bilayer NbOF3 by ML-r2SCAN+rVV10 (remark: this method failed a lab check) → separation energy per unit area 0.341 J m-2
(0 1 2) CsCu<sub>5</sub>Mo<sub>3</sub>WSe<sub>11</sub> surface in No. 51, from the bulk band edges by ML-r2SCAN meta-GGA → valence band maximum below the vacuum level 4.56 eV
a-Al<sub>0.48</sub>Zr<sub>0.31</sub>Mg<sub>0.21</sub>O<sub>0.808</sub>N<sub>0.495</sub> by ML-r2SCAN with HSE06's shift (remark: a learned potential made the glass; this method failed a lab check) → estimated optical band gap E<sub>g</sub> from the Tauc plot 3.79 eV
amorphous 48.8La<sub>2</sub>O<sub>3</sub>-40.3MgO-6.2P<sub>2</sub>O<sub>5</sub>-4.7TeO<sub>2</sub> (mol%) by ML-r2SCAN meta-GGA (remark: a learned potential made the glass) → DC dielectric constant 21.2